Machine-learning estimates, not calculations

Calculations on VNi3(001) [I4/mmm] on SiO2(001) [I-42d] with ML-r²SCAN+rVV10 (remark: this method failed a lab check: work of separation) yield an ideal work of separation of 3.29 J m-2.